Ge–In0.8125Ga0.1875As0.4375P0.5625 heterointerface, pseudomorphic on GaSb(001); ML-HSE06 + SOC (remark: this method failed a lab check); band offset CBM(second layer) − CBM(first layer): 0.21 eV
In0.1875Al0.1875Ga0.625N–In0.1875Al0.125Ga0.6875N heterointerface, pseudomorphic on In0.125Ga0.875N(0001); ML-HSE06 + SOC (remark: this method failed a lab check); band offset CBM(second layer) − CBM(first layer): -0.08 eV
In0.125Ga0.875As0.1875Sb0.8125/AlAs0.125Sb0.875 on GaP(001); ML-HSE06 + SOC (remark: this method failed a lab check); band offset CBM(second layer) − CBM(first layer): -0.23 eV
In0.25Al0.25Ga0.5As–In0.3125Ga0.6875As0.25Sb0.75 heterointerface, pseudomorphic on GaAs0.8125Sb0.1875(110); ML-HSE06 + SOC (remark: this method failed a lab check); band offset CBM(second layer) − CBM(first layer): -0.08 eV
In0.75Al0.25P0.9375Sb0.0625/In0.5625Al0.375Ga0.0625P on ZnSe(001); ML-HSE06 + SOC (remark: this method failed a lab check); band offset CBM(second layer) − CBM(first layer): 0.14 eV
InP1−xSbx (x = 0.1875)–InAs1−xPx (x = 0.625) heterointerface, pseudomorphic on GaSb(001); ML-HSE06 + SOC (remark: this method failed a lab check); band offset CBM(second layer) − CBM(first layer): -0.09 eV
AlAs1−xSbx (x = 0.625)–InxGa1−xP (x = 0.875) heterointerface, pseudomorphic on AlP(001); ML-HSE06 + SOC (remark: this method failed a lab check); band offset CBM(second layer) − CBM(first layer): 0.18 eV
HgxZn1−xTe (x = 0.375)–MgSe1−xTex (x = 0.25) heterointerface, pseudomorphic on InAs0.5Sb0.5(001); ML-HSE06 + SOC (remark: this method failed a lab check); band offset CBM(second layer) − CBM(first layer): 0.67 eV